Values estimated by a neural network.

We ran ML-r²SCAN on Cu₂Te₂Sn in C2/c and found that its elastic stiffness constant C66 is 20 GPa.
We ran ML-r²SCAN on AlY₄Ge₃ in Pmm2 and found that its reflectance dip wavelength is 681 nm.
When glassy Si₆₆H₂₂Mg₁₂ (ρ = 2.341 g/cm³) is calculated with ML-r2SCAN+rVV10 (remark: a learned potential made the glass), the mean bond length is 2.34 Å.
We ran ML-HSEsol on Cd₇Sc₁₆PbTe₈S₁₆ in Pm and found that its net spin moment is 0.00 μB per atom.
When LaAu2Y4 in P42/mnm is calculated with ML-r²SCAN, the minimum plasma frequency is 1.7 eV.
When a Cs-site vacancy in CsSi₃BP₄ in P1 is calculated with ML-HSE (remark: further charges may be stable), the (0/-1) CTL below the CBM is 1.5 eV.
When Pd₂YLa in Pmc2₁ is calculated with ML-r²SCAN, the L* (CIELAB colour) is 75.
When Cu₂LaSGe in P4/nmm is calculated with ML-r²SCAN, the imaginary dielectric function ε_2 (interband only) at 1.5 eV is 12.